A fitted model's guesses for real and hypothetical materials (not first-principles results):

[ML-DFT (PBEsol)] Zr4Ta2AlIn (Cm): Young's modulus = 119 GPa